Estimates, from a fitted model

For each compound: ML-estimated bulk modulus [gigapascals]; ML-estimated melting point [kelvins]; ML-estimated Young's modulus [GPa]; ML-estimated thermal conductivity [W m⁻¹ K⁻¹]; ML-estimated enthalpy of formation [eV/at.]
Ba4SI6 22.3 1120 28.8 0.56 -2.16
Bi2Pd2Pt2O9 150 1427 128 4.3 -0.90
BaRu2Si2 71 1841 124 17 -0.66
CoNbO2P 183 1539 225 5.2 -1.76
Co3(AsO4)2 90 1493 99 3.6 -1.45
ZrGd2 47.0 1517 65 9 -0.08
SeNi4Ho 133 1639 150 13 -0.56
Ir3C 353 2112 381 29 -0.01
Cu3MoO6 86 1298 96 2.3 -1.27
CaAl4 61 1096 56 36 -0.23
V2Zn3Bi4S14 38.0 1123 46.3 0.8 -0.65
Ce0.9Ho0.1Ti2O6 156 1941 182 3.1 -3.43
Li6MgO4 86 1594 161 9 -2.25
Nd0.5Tb0.5 36.6 1334 46.6 10 -0.06
Zr2Ti12Co6Se9 112 1663 156 2.3 -0.93
FH2 5.3 117 9.6 4.0 -0.98
hexagonal CaReH9 (P63/mmc) 29.2 667 51 2.7 -0.20
Cl7O5 8.3 227 12.7 1.7 -0.10
AgCr4InO8 186 2066 163 5.0 -2.08
Rh3.96Pd0.04HoTi2 176 1778 152 12 -0.78
MgGeP2 71 1318 87 21 -0.41
BaBrCl 31.6 1115 36.4 1.0 -2.83
Rb0.9K0.1B3 66 1836 120 10 -0.10
Ba0.42Pd4Sb10.27Sn1.73 75 921 86 7.4 -0.37
PbS4W 33.9 1093 38.0 1.3 -0.50
ScMo2 172 2212 153 36 -0.06
Nb2AsN 226 2203 298 17 -0.92
Mg1.37Co1.63O4 176 1866 216 9 -1.98
Y2SrAl2O7 176 2076 264 4.0 -3.65
MnHf2ON9H3 68 975 80 2.6 -0.55
hexagonal Y2AlC (P63/mmc) 84 1782 126 14 -0.54
Hf3Si2Ge 153 2385 234 19 -0.84